Approximate values from a learned model for possibly hypothetical materials (not first-principles results):

Within ML-r²SCAN, Ir1 Ni6 Ru2 (space group Fmmm, orthorhombic) is found to have an absorption of a small sphere in water (700 to 1350 nm) of 2.17 μm²/μm³.

Within ML-r²SCAN, Mg2 Ni3 Si2 (space group R3m, rhombohedral) is found to have an absorption of a small sphere in water (700 to 1350 nm) of 6.74 μm²/μm³.

Within ML-r²SCAN, Al1 Ge2 Nb5 Sn1 (space group P63/mcm, hexagonal) is found to have an absorption of a small sphere in water (700 to 1350 nm) of 4.62 μm²/μm³.

Al2 Nb1 Rh3 (space group P4/mmm, tetragonal) was studied in ML-r²SCAN, where its absorption of a small sphere in water (700 to 1350 nm) equals 5.17 μm²/μm³.

Within ML-r²SCAN, Ga1 N2 Si1 Ti4 (space group P4/m, tetragonal) is found to have an absorption of a small sphere in water (700 to 1350 nm) of 5.04 μm²/μm³.

Within ML-r2SCAN+rVV10, As3 In1 Pd4 Te4 (space group C2/m, monoclinic) is found to have an absorption of a small sphere in water (700 to 1350 nm) of 3.80 μm²/μm³.

Ba2Mg6AlSn (space group C2/m) was studied in ML-r²SCAN, where its absorption of a small sphere in water (700 to 1350 nm) equals 4.98 μm²/μm³.

Within ML-r²SCAN, Pd3Ge2Au3 (space group Immm) is found to have an absorption of a small sphere in water (700 to 1350 nm) of 4.05 μm²/μm³.

Pm3TmV5Cu4 (space group R32) was studied in ML-r²SCAN, where its absorption of a small sphere in water (700 to 1350 nm) equals 4.43 μm²/μm³.

Ba2 Ru1 Sb6 (space group P-3m1, trigonal) was studied in ML-r²SCAN, where its absorption of a small sphere in water (700 to 1350 nm) equals 4.94 μm²/μm³.

Hf1 Ta2 W3 (space group R3m, rhombohedral) was studied in ML-r²SCAN, where its absorption of a small sphere in water (700 to 1350 nm) equals 4.39 μm²/μm³.

Within ML-r²SCAN, Ag4 Al2 Ca3 (space group C2/m, monoclinic) is found to have an absorption of a small sphere in water (700 to 1350 nm) of 4.79 μm²/μm³.

As3 Cu6 Sr2 (space group P-62m, hexagonal) was studied in ML-r²SCAN, where its absorption of a small sphere in water (700 to 1350 nm) equals 5.47 μm²/μm³.

Within ML-r²SCAN, Au15 Pd1 (space group Pnma, orthorhombic) is found to have an absorption of a small sphere in water (700 to 1350 nm) of 2.36 μm²/μm³.

Ga2 Mg1 Te2 (space group I41/amd, tetragonal) was studied in ML-r2SCAN+rVV10, where its absorption of a small sphere in water (700 to 1350 nm) equals 3.00 μm²/μm³.

Ca1 N1 Ni2 (space group Immm, orthorhombic) was studied in ML-r2SCAN+rVV10, where its absorption of a small sphere in water (700 to 1350 nm) equals 6.64 μm²/μm³.

Mn1 Ta4 Ti1 (space group F-43m, cubic) was studied in ML-r²SCAN, where its absorption of a small sphere in water (700 to 1350 nm) equals 3.67 μm²/μm³.

Within ML-r²SCAN, Ga1 Hf1 Zn1 (space group P-6m2, hexagonal) is found to have an absorption of a small sphere in water (700 to 1350 nm) of 4.95 μm²/μm³.

Si2TeAsS (space group I-4m2) was studied in ML-r2SCAN+rVV10, where its absorption of a small sphere in water (700 to 1350 nm) equals 8.36 μm²/μm³.

Within ML-r²SCAN, Ga3 La2 P4 Pd1 (space group P21/m, monoclinic) is found to have an absorption of a small sphere in water (700 to 1350 nm) of 5.99 μm²/μm³.

Within ML-r²SCAN, Ag5 Ca6 Mn1 S2 Se6 (space group P4/nmm, tetragonal) is found to have an absorption of a small sphere in water (700 to 1350 nm) of 4.37 μm²/μm³.

Al5 Ca1 Ni2 (space group Immm, orthorhombic) was studied in ML-r²SCAN, where its absorption of a small sphere in water (700 to 1350 nm) equals 5.92 μm²/μm³.

Al1 Au1 Sr1 (space group P-6m2, hexagonal) was studied in ML-r²SCAN, where its absorption of a small sphere in water (700 to 1350 nm) equals 5.85 μm²/μm³.

Ag2 Al1 Ga1 Sr1 (space group P4/nmm, tetragonal) was studied in ML-r²SCAN, where its absorption of a small sphere in water (700 to 1350 nm) equals 3.50 μm²/μm³.